Machine-learning estimates, not calculations

- Pm-3m ThRh3(110) on Pm-3m NiAl(110): ML-r2SCAN+rVV10 ideal work of separation 4.33 J m-2
- IrSi(010) grown on Nb(111): ML-r2SCAN+rVV10 ideal work of separation 4.59 J m-2
- Nb(110) on CaMoO4(001) (scheelite structure): ML-r2SCAN+rVV10 (remark: this method failed a lab check: a work of adhesion's change between two substrates) ideal work of separation 2.02 J m-2
- R-3m PdCoO2(0001) on I-42d CuInTe2(110): ML-r2SCAN+rVV10 (remark: this method failed a lab check: work of separation) ideal work of separation 2.51 J m-2
- WSi₂(101) grown on BaCO₃(001): ML-r2SCAN+rVV10 (remark: this method failed a lab check: work of separation) ideal work of separation 0.38 J m-2
- PdCu₃(100) grown on NbGa₃(101): ML-r2SCAN+rVV10 ideal work of separation 3.25 J m-2
- P63/mmc Ru(10-10) on Cmcm TaB(010): ML-r2SCAN+rVV10 ideal work of separation 6.05 J m-2
- Lu(0001) grown on YCo₅(0001): ML-r2SCAN+rVV10 ideal work of separation 4.28 J m-2
- ThNi₂(10-11) grown on Ru₄Si₃(001): ML-r2SCAN+rVV10 ideal work of separation 4.06 J m-2
- TaB₂(0001) grown on Na(110): ML-r2SCAN+rVV10 ideal work of separation 1.76 J m-2
- Pm-3m ZrIr3(100) on P63/mmc Ru(0001): ML-r2SCAN+rVV10 ideal work of separation 5.35 J m-2
- DyH₂(110) grown on LaZn(110): ML-r2SCAN+rVV10 ideal work of separation 1.77 J m-2
- I-42m Cu2CdSnTe4(101) on R-3m RbDyO2(10-14): ML-r2SCAN+rVV10 ideal work of separation 0.57 J m-2
- SnSe(100) [Pnma] grown on InGaSb₂(112) [zincblende (110)]: ML-r2SCAN+rVV10 ideal work of separation 0.29 J m-2
- NbIr(110) grown on TiH₂(112): ML-r2SCAN+rVV10 ideal work of separation 3.34 J m-2
- Au(110) grown on MgTe(11-20): ML-r2SCAN+rVV10 (remark: this method failed a lab check: work of separation) ideal work of separation 1.07 J m-2
- Ta₂Si(101) grown on Ti₃AlC₂(0001): ML-r2SCAN+rVV10 ideal work of separation 3.99 J m-2
- Nb₅Si₃(100) grown on BaPd(010): ML-r2SCAN+rVV10 ideal work of separation 1.72 J m-2
- TiN(001) on W-ended W2B(001) (CuAl2 structure): ML-r2SCAN+rVV10 (remark: this method has passed no lab check, and failed one on pairs that react) ideal work of separation 3.25 J m-2
- cubic ZrO₂(110) grown on SnNb₂O₆(100): ML-r2SCAN+rVV10 ideal work of separation 1.29 J m-2
- Na(100) grown on PtCoO₂(01-12): ML-r2SCAN+rVV10 ideal work of separation 1.38 J m-2
- TmTl(110) grown on LaNi₂(111): ML-r2SCAN+rVV10 ideal work of separation 1.98 J m-2
- Rh(001) on top of C49-structured TiSi₂(111): ML-r2SCAN+rVV10 (remark: this method has passed no lab check, and failed one on pairs that react) ideal work of separation 4.94 J m-2
- NaBr(110) grown on AlGaAs₂(112) [zincblende (110)]: ML-r2SCAN+rVV10 ideal work of separation 0.66 J m-2